Surrogate-model predictions (not first-principles results)

According to ML-DFT-r2SCAN, a-HfSiO₄ with an Al₃Hf overlayer (remark: a learned potential made the glass) has a unrelaxed work of separation of 1.2 J/m².
According to ML-DFT-r2SCAN, triclinic GdCo₆Si₆ (space group P1̄) has a predicted band gap of 0.0 eV.
At the ML-HSE06, on the structure from r2SCAN level, orthorhombic Y₃ScGa₂Sb₂O₁₄ (space group Imma) shows an electronic permittivity of 3.8.
At the ML-DFT-r2SCAN level, the (130) surface of MgZr3Al3Si2Ni2 (space group Fdd2) shows a work function of 4.0 eV.
At the ML-DFT-r2SCAN level, orthorhombic TiHfNi (space group Fddd) shows a plasma frequency of 2.1 eV.
At the ML-DFT-r2SCAN level, monoclinic K₃AgTh₂O₆ (space group C2/c) shows an electronic permittivity of 3.6.
At the ML-DFT-r2SCAN level, Ba2VS4 (space group Pnma) shows a formation energy of -1.9 eV/atom.
At the ML-RPBE level, tetragonal Rh₃TlTa₂(001) surface (space group P4/mmm) shows an adsorption energy of H by RPBE of 0.0 eV.